formula	symmetry	theory	vibrational free energy (600 K) [meV/atom]
RbAg3Sc2Te5	Cmcm	ML-r²SCAN	-242
NaPm<sub>4</sub>U<sub>2</sub>Tl<sub>3</sub>Cu<sub>4</sub>O<sub>18</sub>	C2/m	ML-r²SCAN	-105
La<sub>10</sub>Sn<sub>3</sub>P<sub>30</sub>Pt<sub>12</sub>Rh<sub>8</sub>	Cm	ML-r²SCAN	-133
ZnGeTeO<sub>6</sub>	P312	ML-r²SCAN	-23
RhAsSe	Pna2<sub>1</sub>	ML-r²SCAN+rVV10	-118
W<sub>2</sub>S	P1	ML-r²SCAN+rVV10	-124
NaZn<sub>7</sub>Se<sub>8</sub>	Fm-3m	ML-r²SCAN+rVV10	-199
Li<sub>2</sub>HgSiSe<sub>3</sub>Te	Cm	ML-r²SCAN+rVV10	-170
Sn<sub>5</sub>Sb<sub>21</sub>Te<sub>4</sub>S<sub>6</sub>	Fm-3m	ML-r²SCAN+rVV10	-229
CrPa<sub>2</sub>O<sub>7</sub>	R-3m	ML-r²SCAN	-55
Ba<sub>2</sub>CuWO<sub>6</sub>	P2<sub>1</sub>/c	ML-r²SCAN	-87
ordered CrTe0.5Se0.5S	P3m1	ML-r²SCAN+rVV10	-126
BaSbF<sub>5</sub>	Pnnm	ML-r²SCAN	-135
BaMgSn<sub>2</sub>Se<sub>6</sub>	P-31m	ML-r²SCAN+rVV10	-201
Al(BF<sub>4</sub>)<sub>2</sub>	C2/c	ML-r²SCAN+U	-30
Ba2Y2O5	Pnma	ML-r²SCAN	-108
GeSnS<sub>2</sub>	R-3m	ML-r²SCAN+rVV10	-190
TiMn<sub>2</sub>O<sub>4</sub>	I4<sub>1</sub>/amd	ML-r²SCAN+U	-55
WNbC<sub>2</sub>	R-3m	ML-r²SCAN	-42
Mg<sub>24</sub>As<sub>8</sub>Se<sub>11</sub>S	P1	ML-r²SCAN	-139
AcGaOS<sub>2</sub>	Pbcm	ML-r²SCAN	-121
Cu<sub>2</sub>NiO<sub>3</sub>	Pmmn	ML-r²SCAN+U	-61
La2OSeF2	P63/m	ML-r²SCAN	-126
Sc3Au5O12	Ia-3d	ML-r²SCAN	-62